Estimated by a model fitted to DFT

formula; space group; case; method; remark; result
aluminum nitride; -; O-Cd pair (O_N–Cd_Al); estimated HSE; shallow levels aren't counted; trap level E_t − E_v (+/0) 0.28 eV
wurtzite GaN; P63mc; S on N's site next to Ti on Ga's site; surrogate HSE; shallow levels aren't counted; trap level E_t − E_v (2+/+) 2.01 eV
silicon; -; K-Cl pair (K_i–Cl_i); estimated HSE; shallow levels aren't counted; trap level E_t − E_v (2+/+) 0.7 eV
4H-silicon carbide; P63mc; Mg-As pair (Mg_Si–As_Si); ML-HSE; shallow levels aren't counted; trap level E_t − E_v (+/0) 0.31 eV
monoclinic hafnium oxide; -; N-vacancy pair (N_i–Vac_Hf); ML-predicted HSE; shallow levels aren't counted; trap level E_t − E_v (3-/5-) 4.25 eV
beta-silicon nitride; P63/m; Na-C pair (Na_Si–C_Si); ML-HSE; shallow levels aren't counted; trap level E_t − E_v (0/-) 1.32 eV
α-alumina; R-3c; Re-Ga pair (Re_Al–Ga_Al); ML-predicted HSE; shallow levels aren't counted; trap level E_t − E_v (3+/2+) 1.21 eV
m-zirconia; -; Si-B pair (Si_Zr–B_Zr); surrogate HSE; shallow levels aren't counted; trap level E_t − E_v (0/-) 1.13 eV